Surrogate-model predictions

Crystal; Method; Remark; Result
Pmmn Ag3Sn(100) covered by P6_3/mmc NiAs(10-10); ML-r2SCAN+rVV10; -; interface separation energy 1.34 J/m^2
Pnnm InS(101) covered by P-3m1 Ta2C(01-11); ML-r2SCAN+rVV10; this method failed a lab check: work of separation; interface separation energy 2.33 J/m^2
P4_2/m PdS(001) covered by Fm-3m Au(100); ML-r2SCAN+rVV10; this method failed a lab check: work of separation; interface separation energy 1.6 J/m^2
Fm-3m NdSe(100) covered by I4/mcm Co2B(110); ML-r2SCAN+rVV10; -; interface separation energy 2.58 J/m^2
I4_1/amd YSi2(001) covered by Fm-3m Co2FeAl(100); ML-r2SCAN+rVV10; -; interface separation energy 5.45 J/m^2
I-42d ZnSnSb2(101) covered by Fm-3m ZrO2(111); ML-r2SCAN+rVV10; -; interface separation energy 0.5 J/m^2
4H SiC(10-10) covered by P6_3/mmc Tb(0001); ML-r2SCAN+rVV10; this method failed a lab check: work of separation; interface separation energy 4.04 J/m^2
I4/mmm Ca4As2O(101) covered by Pm-3m NdZn(111); ML-r2SCAN+rVV10; this method failed a lab check: work of separation; interface separation energy 1.45 J/m^2
Pbcm PbO(100) covered by R-3c NdAlO3(0001); ML-r2SCAN+rVV10; -; interface separation energy 0.52 J/m^2
Nb(110) on top of PtSi(111) (MnP type); ML-r2SCAN+rVV10; this method has passed no lab check, and failed one on pairs that react; work of interfacial separation per unit area 3.85 J/m^2
P-6m2 NbN(10-10) covered by Pm-3m ZrIr3(100); ML-r2SCAN+rVV10; -; interface separation energy 3.26 J/m^2
P6_3/mmc Pt2B(10-10) covered by Fm-3m Rh2P(100); ML-r2SCAN+rVV10; -; interface separation energy 4.29 J/m^2
C222_1 Y3TaO7(100) covered by Fm-3m PbSe(110); ML-r2SCAN+rVV10; -; interface separation energy 0.77 J/m^2
Pm-3m VRh3(100) covered by Im-3m W(110); ML-r2SCAN+rVV10; -; interface separation energy 6.37 J/m^2
P-62m TaN(11-20) covered by Fm-3m Ca(100); ML-r2SCAN+rVV10; -; interface separation energy 2.5 J/m^2
TiAl(101) on top of ZrN(110) (rock salt type); ML-r2SCAN+rVV10; this method has passed no lab check, and failed one on pairs that react; work of interfacial separation per unit area 3.27 J/m^2